# A fitted model's guesses for known or invented materials

[ML-r²SCAN] Ta5IrSi2 (space group I4/mcm): elastic constant (C12) = 163 GPa
[ML-r²SCAN] Hf4InN2Bi (space group P-6m2): interband ε2 (1.5 eV) = 23.8
[ML-r²SCAN+rVV10] SmRh(100) (Pm-3m)/LaAlO3(110) (Pm-3m): shortest distance across = 2.14 Å
[ML-r²SCAN] Sr3Hf3Ga2Si9O29 (space group P21): vibrational free energy (100 K) = 84.2 meV/atom
[ML-r²SCAN] Cu4In (space group Im-3): largest atomic moment = 0.161 μB
[ML-r²SCAN] OsRh2Au5 (space group P4/mmm): estimated band gap with spin-orbit coupling = 0.00 eV
[ML-HSE06] C10H10Br8N2In (space group P-1): estimated least direct gap with spin-orbit coupling = 3.24 eV
[ML-HSE06] KNaCrO4 (space group P31c): reflectance below the gap = 0.0546